Machine-learning estimates for possibly hypothetical materials (not calculations).

When monolayer GeSe contacted by TiS2 is calculated with ML-r2SCAN+rVV10, the unrelaxed work of separation is 0.38 J/m².
When monolayer PdSe2 on TiC(100) is calculated with ML-r2SCAN+rVV10, the unrelaxed work of separation is 0.98 J/m².
When monolayer arsenene contacted by NbC(100) is calculated with ML-r2SCAN+rVV10, the unrelaxed work of separation is 0.82 J/m².
When monolayer MoSi2N4 on Sn(100) is calculated with ML-r2SCAN+rVV10, the unrelaxed work of separation is 0.32 J/m².